These calculated values have been blurred a little, so none is exact

Q: What does approximate HSE06 give for a complex of boron substituting for gallium and substitutional indium on the gallium sublattice in zinc-blende GaAs?
A: The neutral binding energy is -0.12 eV.

Q: What does approximate HSE06 give for an interstitial H atom with a vacancy left by a missing O atom as its nearest neighbour in alpha-Al2O3?
A: The binding energy (positive if they attract) (v_O(0) + H_i(-1) → v_O–H_i(-1)) is 0.9 eV.